Estimates, from a fitted model

Columns: ML-estimated highest phonon frequency [wavenumbers]; ML-estimated modulus of compression [GPa]; ML-estimated enthalpy of formation from the elements [eV/atom]; ML-estimated Debye temperature [K]
Ba2SrWO6 is 820 112 -2.97 304
FeSbZr is 262 118 -0.59 328
LaZr2Sb2Au7 is 188 114 -0.59 171
Ca2Cd3H10 is 1585 36.4 -0.18 331
iodine trifluoride is 601 13.5 -1.33 174
Al2NiS4 is 517 52 -1.13 346
Gd2Li0.61Ba0.39O4 is 666 112 -3.43 369
Sr(PO2)2 is 1078 41.5 -2.59 350
RbBrCl6 is 412 8.3 -0.65 139
Mn3Bi7BrO13 is 629 55 -1.46 233
Y0.2Er0.8 is 135 42.6 -0.09 190
BaNi2Sb2 is 206 56 -0.61 207
GaAs0.98N0.02 (F-43m) is 337 74 -0.39 342
Fe0.991Co0.1Al1.908O4 is 788 206 -2.87 692
Te6Br4O2 (P21/c) is 578 18.0 -0.47 150
Ni2AlSbO6 is 757 204 -1.97 620
NdScAl is 262 60 -0.40 271
Sr2CuSeO6 is 808 103 -2.01 371
Fe3Os2Cl17 is 430 13.9 -0.83 168
Fe(BrO3)3 is 890 33.0 -0.25 266
Nd0.01Gd1.99Ge2O7 is 857 130 -2.88 402
In1.9Yb0.1V2O7 (Fd-3m) is 789 213 -2.28 500
TiP4O12 is 1328 33.5 -2.52 486
Na2.7K0.3SbSe3 is 231 20.8 -0.95 186